Estimated by a model fitted to DFT

Nb5Ge3(110) (I4/mcm) on a Sr3BiN(110) (Pm-3m) substrate by ML-predicted r2SCAN+rVV10 (remark: this method failed a lab check: work of separation) => interface separation energy 1.71 J/m2
In(001) (I4/mmm) on a ZrS2(0001) (P-3m1) substrate by ML-predicted r2SCAN+rVV10 (remark: this method failed a lab check: work of separation) => interface separation energy 0.5 J/m2